Machine-learning estimates, not calculations

estimated HSE06 predicts that Sr on Sn's site next to interstitial Ni in rutile SnO2 (P42/mnm) has a charge-conserving binding energy for Sr_Sn(0) + Ni_i(+2) → Sr_Sn–Ni_i(+2) of 1.66 eV.
estimated HSE06 gives the first-neighbour pair formed by the Br_N substitutional defect and one H atom in an interstitial position in wurtzite AlN (P63mc) a pair binding energy at total charge -1 of 0.41 eV.
ML-estimated r2SCAN gives the +1 state of diffusing H interstitials in In2O3 (bixbyite) a long-range migration barrier of 0.84 eV.
surrogate HSE06 gives an extra Cl atom between lattice sites adjacent to the Be_Ga substitutional defect in β-Ga2O3 a stabilization energy of the pair in Be_Ga(-1) + Cl_i(0) → Be_Ga–Cl_i(-1) of 0.81 eV.
estimated HSE06 predicts that the Ag_Zr substitutional defect paired with a single F atom replacing O at nearest-neighbour distance in monoclinic ZrO2 (remark: shallow levels aren't counted) has a transition level above valence band (-1/-2) of 1.71 eV.
ML-r2SCAN predicts that Ru_int in the +2 charge state in HfO2 (monoclinic) has a migration barrier of 3.62 eV.
estimated HSE06 predicts that B on In's site next to Na on Zn's site in crystalline InGaZnO4, with Ga and Zn ordered in rows has a binding energy (positive if they attract) (between neutral defects) of 0.89 eV.
ML-HSE06 predicts that the Sn_Al substitutional defect with a single Cu atom replacing Al as its nearest neighbour in zinc-blende AlAs (remark: shallow levels aren't counted) has a +1/0 ionization level above the VBM of 0.11 eV.
estimated r2SCAN gives interstitially diffusing C in charge state +2 in Si (diamond-cubic) a migration barrier of 0.55 eV.
estimated HSE gives vanadium in an interstitial position complexed with fluorine replacing oxygen in theta-Al₂O₃ (C2/m, No. 12) (remark: shallow levels aren't counted) an E_c − ε(0/−1) of 0.71 eV.
ML-predicted HSE06 gives the nearest-neighbour pair of the S_F substitutional defect and the Sc-on-Ca substitution in fluorite CaF2 (remark: shallow levels aren't counted) a transition level below conduction band (+2/+1) of 6.32 eV.
ML-HSE06 gives a complex of substitutional B on the Si sublattice and Pd in place of one Si atom in zinc-blende SiGe (an ordered alloy) (remark: shallow levels aren't counted) a thermodynamic charge transition level (0/-1) from the valence band of 0.35 eV.
estimated r2SCAN gives Fe migration by the interstitial mechanism in InGaAs2 (P-4m2) (ordered zinc-blende, charge 0) a rate-limiting migration barrier of 0.35 eV.
ML-HSE06 gives one Cr atom in an interstitial position in the first coordination shell of one Ga atom in an interstitial position in wurtzite GaN a binding energy (attraction positive) for Cr_i(+1) + Ga_i(+2) → Cr_i–Ga_i(+3) of 0.44 eV.
ML-HSE06 predicts that an extra, interstitial Co atom paired with an O_i interstitial in 4H-SiC (remark: shallow levels aren't counted) has a transition level above valence band (+2/+1) of 0.64 eV.
ML-r2SCAN gives diffusing P interstitials in charge state -1 in Cu2O (cuprite) a hopping barrier for long-range diffusion of 0.64 eV.
surrogate HSE06 gives the +1 state of diffusing I interstitials in CdTe (F-43m) (zinc-blende) a migration barrier of 0.74 eV.
surrogate HSE06 predicts that Hf on Si's site next to S on O's site in α-quartz SiO2 has a binding energy (positive if they attract) (Hf_Si(0) + S_O(+2) + 2 h⁺ → Hf_Si–S_O(+4)) of 2.55 eV.
estimated HSE06 gives the Te_O-O_i pair in cubic Y2O3 (Ia-3) (remark: shallow levels aren't counted) a transition level above valence band (0/-2) of 2.9 eV.
estimated r2SCAN gives H interstitial with charge -1 in BAs (zinc-blende) a migration barrier of 1.26 eV.
estimated HSE06 gives one C atom in place of a host N atom and an interstitial Li atom on neighbouring sites in β-Si3N4 (remark: shallow levels aren't counted) a CBM-referenced depth of ε(+1/0) of 4.73 eV.
ML-predicted HSE06 predicts that substitutional S on the O site with S at a site normally held by O as its nearest neighbour in wurtzite BeO (remark: shallow levels aren't counted) has a ε(0/-2) above the valence band maximum of 8.78 eV.
surrogate HSE06 gives the first-neighbour pair formed by an extra Na atom between lattice sites and substitutional Ni on the B site in bulk hexagonal BN (remark: shallow levels aren't counted) a position of the 0/-1 level above the VBM of 3.33 eV.
ML-HSE06 gives one Ga atom in place of a host O atom and Be at a site normally held by Hf side by side in HfSiO4 (I41/amd) a binding energy evaluated at the valence band's top of 3.07 eV.
ML-HSE06 predicts that the nearest-neighbour pair of the F_i defect and La at a site normally held by Mg in MgO (Fm-3m) has a binding energy of the +1 complex of 0.43 eV.
surrogate HSE06 gives the nearest-neighbour pair of an extra Na atom between lattice sites and the Mg-on-Al substitution in rhombohedral LaAlO3 (remark: shallow levels aren't counted) a location of ε(+2/+1) above the valence band edge of 0.11 eV.
ML-estimated HSE06 predicts that one O atom in an interstitial position adjacent to Ga substituting for Mo in 2H-MoS2 (P63/mmc) has a reaction energy gain for Ga_Mo(0) + O_i(0) → Ga_Mo–O_i(0) of 0.34 eV.
estimated r2SCAN predicts that the interstitial Al atom in charge state +3 in ZnTe (zinc-blende) has a migration barrier of 1.11 eV.
ML-predicted HSE06 gives a nearest-neighbor pair of a Ta atom occupying a Ga site and Fe at a Ga site in zinc-blende GaAs (remark: shallow levels aren't counted) a +1/0 level below the conduction band minimum of 0.47 eV.
estimated r2SCAN predicts that Ge substituting Zn and migrating via a Zn vacancy with charge 0 in zinc-blende ZnS has a kinetic barrier to long-range diffusion of 1.81 eV.
ML-r2SCAN gives interstitially diffusing Sb in charge state +1 in anatase TiO2 a long-range migration barrier of 1.06 eV.
ML-estimated HSE06 gives Zr on In's site next to a vacancy of P in ZB InP a binding energy when E_F lies at mid-gap of -0.23 eV.